Estimated by a model fitted to DFT

Q: What does ML-predicted HSE06 give for a Cu_i interstitial beside N substituting for O in ferroelectric orthorhombic HfO2?
A: The complex binding energy, N_O(-1) + Cu_i(+2) → N_O–Cu_i(+1) is 0.96 eV.

Task: estimate the ML-estimated HSE06 result for a single Cl atom replacing C and Sb on the C sublattice on neighbouring sites in 4H-SiC.
Answer: binding energy (positive if they attract) (Cl_C(+1) + Sb_C(+1) → Cl_C–Sb_C(+2)) -0.17 eV